Surrogate-model predictions

sinoite (Si2N2O), lanthanum replacing silicon next to manganese replacing silicon by ML-DFT-HSE06 => pair binding energy for La_{Si}^{×} + Mn_{Si}^{×} → (La_{Si}–Mn_{Si})^{×} (isolated defects minus complex) 1.03 eV
orthorhombic YF3 (space group #62), interstitial lutetium diffusion, 3+ charge state by estimated DFT-r2SCAN => migration barrier 2.17 eV
InGaZnO4 (space group #10), antimony replacing gallium next to tungsten replacing indium, ordered alloy by ML-predicted DFT-HSE06 (remark: shallow levels aren't counted) => (4+/5+) CTL above the VBM 1.52 eV
cubic Y2O3, chlorine replacing oxygen next to germanium replacing yttrium by ML-estimated DFT-HSE06 (remark: shallow levels aren't counted) => (0/2+) CTL above the VBM 3.43 eV